Ga4CdAs4O (No. 82), temperature: 300 by ML-r2SCAN+rVV10 -> mean lattice thermal conductivity with one isotope of each element at 300 K by the Boltzmann equation in r2SCAN 7.5 W/(m K)
RuCr3Cl3O4F (No. 12), at 300 K by ML-r2SCAN meta-GGA -> isotopically pure lattice thermal conductivity 19.6 W/(m K)
face-centered cubic aluminium, isolated Te solute atom by ML-r2SCAN meta-GGA -> heat of solution from its element 1.79 eV
AgMoAsS (No. 186) by ML-HSE06 hybrid DFT -> estimated band gap 0.79 eV
Ga0.1875Al0.8125As/In0.5Al0.25Ga0.25As0.3125P0.6875, pseudomorphic on GaAs(001) by ML-HSE06 + SOC (remark: this method failed a lab check) -> hole barrier from the first layer into the second -0.06 eV
In0.1875Al0.125Ga0.6875As/Al0.75Ga0.25As0.9375Sb0.0625, pseudomorphic on InP(110) by ML-HSE06 + SOC (remark: this method failed a lab check) -> electron barrier from the first layer into the second 0.64 eV
amorphous Ta51Si49 oxynitride with 35% N by an ML model of a learned potential -> density 5.37 g/cm³
Mo4Y3O16F (No. 2), antisite O on the F sublattice, in the growth that favours it most by ML-r2SCAN with HSE06 band edges (remark: further charges may be stable) -> formation energy with Fermi level in mid gap 1.33 eV
ZnSnSbAs (Cc), Mo on Sn's site, in the growth that favours it most by ML-r2SCAN+rVV10 with HSE06 band edges (remark: further charges may be stable) -> formation energy with Fermi level in mid gap 2.56 eV
Np2PaRb2Se6 (No. 12) by ML-GW (G0W0 from HSE06) -> estimated band gap 1.97 eV
YB3O6 (Ibam) by ML-r2SCAN, quasi-harmonic to first order -> mean linear thermal expansion at 300 K by r2SCAN 4.2 10⁻⁶/K
KNb0.25Ta0.75O3/SrZrO3, pseudomorphic on BaHf0.75Sn0.25O3(001) by an ML model of a dielectric-dependent hybrid + SOC (remark: this method failed a lab check) -> electron barrier from the first layer into the second 2.11 eV
glassy Zr–Si–Al–Sr–O–N (17.9 at.% Zr, 11.8 at.% Si, 7.7 at.% Al, 3.3 at.% Sr, 29.7 at.% O and 29.7 at.% N) by ML-r2SCAN with HSE06's shift (remark: a learned potential made the glass; this method failed a lab check) -> estimated Tauc gap 3.52 eV
Y4SiC2(0 2 1) surface (No. 63) by ML-r2SCAN+rVV10 -> work function 2.98 eV
Ba0.5Sr0.5ZrO3/LaGaO3 on PbZrO3(001) by an ML model of a dielectric-dependent hybrid + SOC (remark: this method failed a lab check) -> electron barrier from the first layer into the second -0.03 eV
amorphous SiO2/HfO2 with an oxide layer of 50% Ho and 50% Sc by ML-r2SCAN meta-GGA (remark: a learned potential made the glass; this method failed a lab check; the HfO2 is largely crystalline) -> threshold shift -0.247 V
CoMnTi13 (No. 2) by ML-r2SCAN+rVV10 -> estimated band gap 0.00 eV
SnSe monolayer on a Pb(100) electrode by ML-r2SCAN+rVV10 -> unrelaxed work of separation 0.48 J/m²
Ca0.5Sr0.5SnO3/PbTiO3, pseudomorphic on KTa0.5Sb0.5O3(001) by an ML model of a dielectric-dependent hybrid + SOC (remark: this method failed a lab check) -> electron barrier from the first layer into the second -0.50 eV
In2Au4CaMg (No. 166) by ML-r2SCAN meta-GGA -> shear modulus 19.1 GPa
V4Ta3 (No. 71), neutral Ta vacancy defect, Ta-rich by ML-r2SCAN meta-GGA -> defect formation energy 3.27 eV
FeOsB (Fmmm) by ML-r2SCAN meta-GGA -> shear modulus 142 GPa
glassy GeSbS (atomic ratio Ge:Sb:S = 57:28:15) by ML-r2SCAN+rVV10 (remark: a learned potential made the glass) -> density 5.17 g/cm³
fcc Pt(111) on cubic Mg2Sn(110) by ML-r2SCAN+rVV10 (remark: this method failed a lab check) -> work of separation 3.14 J/m²